These calculated values have been blurred a little, so none is exact

| Formula | Symmetry | System | Functional | Remark | Result |
|---|---|---|---|---|---|
| BAs | F-43m | Al migration by the vacancy mechanism, zinc-blende, on B's site, paired with a vacancy of B, charge -3 | approximate r²SCAN | The r2SCAN search in 216 sites also met a path whose top is at only about 3.4 eV | three-dimensional migration energy 3.36 eV |
| elemental silicon (Si) | - | migration of the Zn interstitial, charge state +2 | approximate r²SCAN | - | three-dimensional migration energy 0.51 eV |
| bulk 2H-moly disulfide | P63/mmc | migration of the vanadium interstitial, charge state +2, unpaired electrons: 3 | approximate HSE | r2SCAN's barrier changed by -0.14 eV from the smaller supercell to the larger, so it may not be converged in the cell's size | migration energy in the (0 0 1) plane 1.44 eV |
| aluminium arsenide (AlAs) | - | migration of the Ni interstitial, charge state 0 | approximate r²SCAN | - | three-dimensional migration energy 0.49 eV |
| anatase titanium(IV) oxide | I41/amd | migration of the K interstitial, charge state +1 | approximate r²SCAN | - | three-dimensional migration energy 1.12 eV |
| HfO2 | P21/c | vanadium migration by the interstitial mechanism, monoclinic, charge +2, unpaired electrons: 3 | approximate HSE | - | migration barrier along [1 0 1] 2.84 eV |
| tetragonal strontium titanium trioxide | I4/mcm | migration of the Au interstitial, charge state +3 | approximate r²SCAN | r2SCAN's barrier changed by -0.31 eV from the smaller supercell to the larger, so it may not be converged in the cell's size | three-dimensional migration energy 3.09 eV |
| zinc monoxide (ZnO) | - | migration of the Ta interstitial, charge state +5 | approximate r²SCAN | In r2SCAN a form with the displaced host atom further from the guest, or the host further rearranged, lies up to 0.8 eV below the lowest compact form | migration energy in the (0 0 1) plane 1.38 eV |
| WC-type tantalum(III) nitride | P-6m2 | diffusion of Ta-site Ag via Ta vacancies | approximate r²SCAN | - | migration energy in the (0 0 1) plane 3.25 eV |
| 3C-carborundum | F-43m | diffusion of Si-site O via Si vacancies, charge state 0, unpaired electrons: 2 | approximate r²SCAN | The search reached its limit of time before it had tried every likely hop, so a lower path is likelier than usual; In r2SCAN the search met a form with two or more host atoms on other elements' sites, 4.7 eV under the path's top; The r2SCAN search in 128 sites also met a path whose top is at only about 6.1 eV; If the spin changes on the way, to 0 unpaired electrons, the barrier in r2SCAN could be as low as 4.90 eV, or lower if opposite spins part; If the spin changes on the way, to 0 unpaired electrons, the barrier in HSE06 could be as low as 5.23 eV, or lower if opposite spins part; In r2SCAN, in the smaller cell, this record's own spin lies at only 5.03 eV at the highest saddle of the path with 0 unpaired electrons | three-dimensional migration energy 6.93 eV |